Surrogate-model predictions

Task: estimate the ML-estimated r²SCAN+rVV10 result for cubic YZn (110)/CaCu5-type ThIr5 (11-21).
Answer: work of separation 4.04 J m⁻²

Task: estimate the ML-estimated r²SCAN+rVV10 result for Pbcn Mo2C(010) on Pm-3m HoTl(111).
Answer: work of separation 3.45 J m⁻²

Q: What does ML-estimated r²SCAN+rVV10 give for Pm-3m ZrRu(100) on Fm-3m Al(110)?
A: The work of separation is 4.66 J m⁻².

Q: What does ML-estimated r²SCAN+rVV10 give for t-ZrO2 (100)/cubic In2O3 (110)?
A: The work of separation is 2.91 J m⁻².

Task: estimate the ML-estimated r²SCAN+rVV10 result for Fd-3m YIr2(111) on Pm-3m MgAg(111).
Answer: work of separation 3.21 J m⁻²

Q: What does ML-estimated r²SCAN+rVV10 give for cubic Ni3Ge (100)/orthorhombic IrSi (011)?
A: The work of separation is 4.33 J m⁻².

Q: What does ML-estimated r²SCAN+rVV10 give for trigonal Sc2C (0001)/orthorhombic Ag3Sn (001)?
A: The work of separation is 2.61 J m⁻².

Q: What does ML-estimated r²SCAN+rVV10 give for hexagonal Mo2GaC (0001)/monoclinic Y2Si2O7 (010) (remark: this method failed a lab check: work of separation)?
A: The work of separation is 1.32 J m⁻².

Q: What does ML-estimated r²SCAN+rVV10 give for P63/mmc C(0001) on I-42d CuAlTe2(110) (remark: this method failed a lab check: work of separation)?
A: The work of separation is 0.27 J m⁻².

Q: What does ML-estimated r²SCAN+rVV10 give for P-6m2 TaN(10-11) on R-3m RbLaO2(10-14) (remark: this method failed a lab check: work of separation)?
A: The work of separation is 1.96 J m⁻².

Q: What does ML-estimated r²SCAN+rVV10 give for hexagonal Zr (10-11)/orthorhombic YGe (010)?
A: The work of separation is 2.93 J m⁻².

Task: estimate the ML-estimated r²SCAN+rVV10 result for cubic RbF (100)/tetragonal Th2N2Te (101).
Answer: work of separation 0.76 J m⁻²

Q: What does ML-estimated r²SCAN+rVV10 give for monoclinic Ba2ZnO3 (001)/cubic ZnAl2O4 (100)?
A: The work of separation is 2.27 J m⁻².

Q: What does ML-estimated r²SCAN+rVV10 give for Pd (001) on a tetragonal zirconia-structured HfO2 (101) substrate (remark: this method failed a lab check: a work of adhesion's change between two substrates)?
A: The work of separation is 1.36 J m⁻².

Task: estimate the ML-estimated r²SCAN+rVV10 result for tetragonal FePt (101)/hexagonal ZnO (10-10) (remark: this method failed a lab check: work of separation).
Answer: work of separation 1.37 J m⁻²

Task: estimate the ML-estimated r²SCAN+rVV10 result for rhombohedral As (0001)/rhombohedral RbTmO2 (10-14) (remark: this method failed a lab check: work of separation).
Answer: work of separation 0.42 J m⁻²

Q: What does ML-estimated r²SCAN+rVV10 give for Pt (001) on a WO3 (−101) substrate (remark: this method failed a lab check: a work of adhesion's change between two substrates)?
A: The work of separation is 0.63 J m⁻².

Q: What does ML-estimated r²SCAN+rVV10 give for orthorhombic GeS (100)/monoclinic MgV2O6 (001)?
A: The work of separation is 0.31 J m⁻².

Q: What does ML-estimated r²SCAN+rVV10 give for NaCl-type ThP (100)/tetragonal TiAl (101)?
A: The work of separation is 2.18 J m⁻².

Task: estimate the ML-estimated r²SCAN+rVV10 result for CsCl-type HoRh (110)/tetragonal CuInS2 (110) (remark: this method failed a lab check: work of separation).
Answer: work of separation 2.04 J m⁻²

Q: What does ML-estimated r²SCAN+rVV10 give for hexagonal BaAg5 (10-10)/orthorhombic Ni2Si (001)?
A: The work of separation is 2.16 J m⁻².

Task: estimate the ML-estimated r²SCAN+rVV10 result for CsCl-type ErMg (100)/half-Heusler LiAlSi (100) (remark: this method failed a lab check: work of separation).
Answer: work of separation 2.59 J m⁻²

Q: What does ML-estimated r²SCAN+rVV10 give for P4/mmm MnAl(201) on P-3m1 CaI2(0001) (remark: this method failed a lab check: work of separation)?
A: The work of separation is 0.32 J m⁻².

Q: What does ML-estimated r²SCAN+rVV10 give for tetragonal SnF4 (001)/cubic SrS (100)?
A: The work of separation is 0.48 J m⁻².

Q: What does ML-estimated r²SCAN+rVV10 give for cubic Laves phase PrMg2 (111)/cubic Ti2C (111)?
A: The work of separation is 2.95 J m⁻².

Q: What does ML-estimated r²SCAN+rVV10 give for tetragonal TiGa3 (112)/tetragonal Hf5Te4 (100)?
A: The work of separation is 1.13 J m⁻².

Q: What does ML-estimated r²SCAN+rVV10 give for Fd-3m HfMo2(100) on Pm-3m Sr3BiN(100) (remark: this method failed a lab check: work of separation)?
A: The work of separation is 2.06 J m⁻².

Task: estimate the ML-estimated r²SCAN+rVV10 result for hexagonal Tb (10-11)/B32 LiGa (111).
Answer: work of separation 1.74 J m⁻²

Task: estimate the ML-estimated r²SCAN+rVV10 result for TaN (10-11) [P-6m2]/WC-type ZrTe (10-10).
Answer: work of separation 2.03 J m⁻²

Q: What does ML-estimated r²SCAN+rVV10 give for L12 NbRh3 (100)/cubic Laves phase YPt2 (111)?
A: The work of separation is 4.31 J m⁻².

Q: What does ML-estimated r²SCAN+rVV10 give for tetragonal Mo2N (001)/cubic RuAl (100)?
A: The work of separation is 6.05 J m⁻².

Q: What does ML-estimated r²SCAN+rVV10 give for cubic ThN (100)/rhombohedral MoB2 (01-12)?
A: The work of separation is 2.92 J m⁻².